Properties predicted by machine learning for materials that may not exist (not simulated directly).

| compound | space group | functional | result |
|---|---|---|---|
| BiSnF<sub>5</sub> | C2 | ML-HSE06 | electronic dielectric constant 3.05 |
| NbV<sub>2</sub>Sn<sub>3</sub>Pt<sub>15</sub>Rh<sub>3</sub> | F-43m | ML-r2SCAN | E<sub>form</sub> -0.44 eV/atom |